Machine-learning estimates for real and hypothetical materials (not calculations).

ML-r2SCAN and r2SCAN+rVV10 run on Ba₂S₃ [#109] finished: static relative permittivity = 14.0
ML-r2SCAN+rVV10 run on Na₂SnCl₄ [#65] finished: effective mass of electrons = 0.80 m0
ML-r2SCAN+rVV10 with HSE06 band edges run on Fm-3m BaS(100) on I4mm Pb2ZrTiO6(110) [perovskite (100)] finished: valence band step from Pb₂ZrTiO₆ to BaS = 0.69 eV
ML-r²SCAN run on Na₅Zr₃Zn₂BiO₁₃ [#1] finished: formation energy = -2.36 eV/atom